All values below are estimates from a machine-learned model of what the named method would give, not calculations or measurements. Some random noise has been added.

Result for the vacancy-centred InAl2V cluster in diamond-cubic Ge (Fd-3m), ML-predicted HSE06 hybrid DFT level, total association energy (energy released when the vacancy and all dopants come together, all species neutral): about 2.5 eV.
As for an extra B atom between lattice sites trapped by the vacancy-dopant cluster SV in Si, the attachment energy (one extra neutral interstitial joining a neutral cluster, positive if bound) with ML-predicted HSE06 hybrid DFT comes out at 5.9 eV.
The E$_{b}$ (positive means attraction) for neutral defects for Au on Si's site next to interstitial Co in zinc-blende SiGe (F-43m, an ordered alloy), according to ML-predicted HSE06 hybrid DFT, is 1.27 eV.
For a single Zn atom replacing Si at the interface of Si (111) with an overlayer of Au (fcc) (remark: an idealized interface), the best-site segregation energy at the ML-predicted r2SCAN meta-GGA level of theory is -0.84 eV.
The entry for a cluster of three B and one Zn substituted next to a vacancy in Si-I records the ML-predicted HSE06 hybrid DFT overall cluster binding energy (all species neutral, positive when more stable than the fully separated parts) as 3.64 eV.
Applied to Si on Hf's site next to interstitial Co in HfZrO4 (Pc, an ordered alloy), ML-predicted HSE06 hybrid DFT gives the association energy for neutral pair from neutral constituents (positive if bound) as 2.7 eV.
In the case of one Mo atom in an interstitial position bound to the vacancy-centred MgV cluster in silicon-I, the attachment energy (one extra neutral interstitial joining a neutral cluster, positive if bound) from ML-predicted HSE06 hybrid DFT is 2.6 eV.
[ML-predicted HSE06 hybrid DFT] The interstitial trapping energy (energy before capture minus energy after, neutral charge states throughout) for the defect in diamond-cubic Ge (Fd-3m) made by adding interstitial W to the vacancy-centred Sb4V cluster is about 2.0 eV.
The binding energy (positive if they attract) (between neutral defects) obtained with ML-predicted HSE06 hybrid DFT for a defect pair of F at an interstitial site and Ti at an interstitial site in diamond cubic silicon (Fd-3m) is 1.25 eV.
Result for Ga on Ge's site next to Sr on Ge's site in zinc-blende SiGe (F-43m, an ordered alloy), ML-predicted HSE06 hybrid DFT level, binding energy (positive if they attract) (between neutral defects): 0.8 eV.
ML-predicted r2SCAN meta-GGA predicts the bulk-to-interface transfer energy (dopant energy at the best interface site minus that in the semiconductor) for an extra Mo atom between lattice sites at the interface that Ge (100) forms with Y (hcp) (remark: an idealized interface) to be about -2.8 eV.
